Surrogate-model predictions

crystal  system  functional  result
α-quartz SiO$_2$  Ca$_\text{Si}$-K$_\text{i}$ pair  ML-DFT-HSE06  binding energy for Ca$_\text{Si}$′′ + K$_\text{i}^{•}$ -> (Ca$_\text{Si}$-K$_\text{i}$)′ (energy cost of separating the pair) 2.68 eV
m-HfO$_2$  V$_\text{Hf}$-V$_\text{Hf}$ pair  ML-predicted DFT-HSE06  binding energy for Fermi level at the conduction band minimum (energy cost of separating the pair) -1.76 eV